Surrogate-model predictions

- 4H-SiC (space group P63mc), first-neighbour pair formed by interstitial O and one Lu atom in place of a host C atom: surrogate HSE06 (remark: shallow levels aren't counted) +3/+2 level below the conduction band minimum 2.74 eV
- c-Si, nearest-neighbor pair of a C interstitial and a missing Si atom: ML-HSE06 (remark: shallow levels aren't counted) distance of the +1/0 level below the conduction band 0.87 eV
- monoclinic HfO2, Lu occupying one Hf site paired with the O_i defect at nearest-neighbour distance: ML-estimated HSE06 (remark: shallow levels aren't counted) transition level below conduction band (-1/-3) 2.99 eV
- cubic Y2O3 (space group Ia-3), O atom at an interstitial site beside interstitial Ni: ML-HSE06 (remark: shallow levels aren't counted) +2/+1 level below the conduction band minimum 4.41 eV
- wurtzite ZnO, N_O-Si_O complex: surrogate HSE06 (remark: shallow levels aren't counted) charge transition level (+1/-1) below the conduction band minimum 0.53 eV
- α-quartz SiO2 (space group P3221), Fe on Si's site next to P on Si's site: ML-estimated HSE06 (remark: shallow levels aren't counted) transition level below conduction band (0/-2) 1.06 eV
- θ-Al2O3, Ga_O-C_i pair: ML-predicted HSE06 (remark: shallow levels aren't counted) charge transition level (-2/-3) below the conduction band minimum 0.61 eV
- wurtzite AlN (space group P63mc), Mn on Al's site next to interstitial Li: surrogate HSE06 (remark: shallow levels aren't counted) +3/+2 transition level relative to the CBM (downward) 5.6 eV